Rough figures, taken from calculations and perturbed at random.

Approximate HSE06 hybrid DFT | the (Mo_In–Al_In) defect complex in bixbyite indium oxide | binding energy (isolated defects minus complex) for Fermi level at the host's own trapped hole's level | about -0.43 eV
The approximate r²SCAN+rVV10 with HSE06 band edges number for the n-type Schottky barrier of cubic LaMg(110) on a tetragonal Bi2O2Te(103) substrate (remark: this method failed a lab check: a barrier's change between two metals on one substrate) is about -0.01 eV.
Result for Al on Hf's site next to Si on Hf's site in HfZrO4 (Pc, an ordered alloy) (remark: some electrons of Al_Hf–Si_Hf(-3) may be the host's own), approximate HSE06 hybrid DFT level, trap level Et − Ev (-/3-): about 4.93 eV.
In approximate HSE06 hybrid DFT, the binding energy (isolated defects minus complex) for EF at the CBM associated with the (Sb_Sn–Al_Sn) defect complex in rutile tin dioxide is 0.0 eV.
For the (S_N–F_N) defect complex in alpha-gallium nitride, approximate HSE06 hybrid DFT gives the metastable trap depth Ec − Et (2+/+) as 1.69 eV.
Note that the approximate HSE06 hybrid DFT binding energy (isolated defects minus complex) for neutral defects for Al on Ga's site next to Ge on Ga's site in wurtzite GaN (P63mc) is -0.25 eV.
For the migration barrier in all three dimensions of Be diffusing interstitially in zinc-blende ZnTe (2+ charge state), approximate r2SCAN meta-GGA yields about 0.45 eV.
In the case of Hg0.4375Mg0.5625S0.5Se0.5/CdS, (001) orientation, at the in-plane lattice constant of InP, the conduction band offset of CdS with respect to Hg0.4375Mg0.5625S0.5Se0.5 from approximate HSE06 with spin–orbit coupling is about -0.02 eV.
In the case of the orthorhombic CaMnO3(010)/rhombohedral NaNO3(10-11) heterointerface, the conduction band offset of CaMnO3 with respect to NaNO3 from approximate r²SCAN+rVV10 with HSE06 band edges is -2.38 eV.
System: the Ti2AlC–GaAs(100) interface (remark: this method failed a lab check: a barrier's change between two contacts on one III–V crystal; this method failed a lab check: a barrier's change between two nitrides or other such compounds on Si or Ge); functional: approximate r²SCAN with HSE06 band edges; n-type Schottky barrier: 0.21 eV.
Result for Si/Si1−xGex (x = 0.3125), (001) orientation, at the in-plane lattice constant of Si0.65625Ge0.34375, approximate HSE06 with spin–orbit coupling level, valence band offset of Si with respect to Si0.6875Ge0.3125: about -0.2 eV.
For the ZrNi2Si2–4H-SiC(000-1) interface (remark: this method failed its lab check), the approximate r²SCAN with HSE06 band edges p-type Schottky barrier is 1.62 eV.
We consider B in place of Al, Ga or In at the interface of In0.5Al0.5P on In0.5Ga0.5P(001) (1.55×10¹⁴ per cm²), for which the approximate r2SCAN meta-GGA shift of the VBO and CBO (In0.5Al0.5P − In0.5Ga0.5P) is about -0.01 eV.
